Task: estimate the ML-r2SCAN+rVV10 result for HfSe2 monolayer/TaN(100).
Answer: work of adhesion W_adh for rigid separation 1.52 J/m2

Q: What does ML-DFT (r2SCAN) give for the (100) surface plane of CuSiB (#62)?
A: The work function is 4.74 eV.

Task: estimate the ML-PBEsol + SOC result for Y3Mg5Al18Cu4Rh4 (#123).
Answer: electron-phonon resistivity at 300 K 21.9 micro-ohm cm

Task: estimate the ML-r2SCAN+rVV10 result for amorphous Sn55Nb35Sb10 oxide (remark: a learned potential made the glass).
Answer: mass density 5.70 g/cc

Task: estimate the ML model of the study of adsorption in HSE06 (starting from r2SCAN's structures) result for the (116) surface plane of ZnGa2 (#141).
Answer: energy of fluorine adsorption with the Heyd–Scuseria–Ernzerhof (HSE06) functional -0.46 eV

Task: estimate the ML-DFT (r2SCAN) result for a-(SnO2)0.78(In2O3)0.165(Al2O3)0.055 (remark: a learned potential made the glass).
Answer: ε(0) 14.6

Task: estimate the ML-r2SCAN with hybrid band edges result for the a-Be0.8Y0.2O1.1/GaN interface (remark: a learned potential made the glass; this method failed a lab check).
Answer: electron barrier height 2.40 eV

Q: What does ML-DFT (r2SCAN) give for WIr3 on CdSe(000-1)?
A: The interface energy is 1.61 J/m2.

Task: estimate the ML-DFT (r2SCAN) result for Zr6RuGa2 (P3m1).
Answer: plasma frequency 2.62 eV

Q: What does ML-r2SCAN+rVV10 with HSE06 band edges give for YN(100) with an IrO2(110) overlayer (remark: this method failed a lab check)?
A: The φ_Bn is 0.59 eV.

Task: estimate the ML-r2SCAN+rVV10 result for NaLaGeS4 (P21).
Answer: conduction-band effective mass 1.28 m_0

Task: estimate the ML-DFT (r2SCAN) result for the (0001) surface plane of Hf4InSnB2 (#187).
Answer: specific surface energy 1.77 J/m2